Machine-learning estimates for known or invented materials

ML-r²SCAN run on Ba₃Hf₂Cr₂ in C2/m finished: spectral reflectance R(λ) at 650 nm = 49.1 %
ML-r²SCAN run on Pt₄P₃ in P1̄ finished: spectral reflectance R(λ) at 650 nm = 53.2 %
ML-r²SCAN run on Sr₂YCu₉ in R3̄m finished: spectral reflectance R(λ) at 650 nm = 67.7 %
ML-r²SCAN run on Nb12Zn3In3Ga2Mo12 in R3m finished: spectral reflectance R(λ) at 650 nm = 58.1 %